Values estimated by a neural network for materials that may not exist (not calculations):

When amorphous Si70B30 oxynitride with 38% N is calculated with ML-r²SCAN+rVV10 (remark: a learned potential made the glass), the density ρ is 2.4 g/cm³. When amorphous 42.9Al2O3-57.1HfO2 (mol%) is calculated with ML-r²SCAN+rVV10 (remark: a learned potential made the glass), the density ρ is 6.2 g/cm³. When a-As5Te67Se28 is calculated with ML-r²SCAN+rVV10 (remark: a learned potential made the glass), the density ρ is 5.4 g/cm³. When Ni50Zr40Cu10 amorphous alloy is calculated with ML-r2SCAN (remark: a learned potential made the glass), the density ρ is 7.8 g/cm³. We ran ML-r²SCAN+rVV10 on a-S17Ge15Te34Se34 (remark: a learned potential made the glass) and found that its density ρ is 4.5 g/cm³. We ran ML-r²SCAN+rVV10 on amorphous S66Co26Si8 oxide (remark: a learned potential made the glass) and found that its density ρ is 3.2 g/cm³. We ran ML-r²SCAN+rVV10 on amorphous 61La2O3-32Y2O3-7Al2O3 (mol%) (remark: a learned potential made the glass) and found that its density ρ is 5.7 g/cm³. We ran ML-r²SCAN+rVV10 on amorphous 49SnO2-47ZnO-4GeO2 (mol%) (remark: a learned potential made the glass) and found that its density ρ is 6.2 g/cm³. We ran ML-r²SCAN+rVV10 on a-Sb33Ge19Te34S14 (remark: a learned potential made the glass) and found that its density ρ is 5.4 g/cm³. We ran ML-r²SCAN+rVV10 on a-Sb32Ge23As11Te34 (remark: a learned potential made the glass) and found that its density ρ is 5.7 g/cm³. We ran ML-r²SCAN+rVV10 on a-As18Sb27Se55 (remark: a learned potential made the glass) and found that its density ρ is 5.0 g/cm³. We ran ML-r²SCAN+rVV10 on a-Si57Te43 (remark: a learned potential made the glass) and found that its density ρ is 3.9 g/cm³.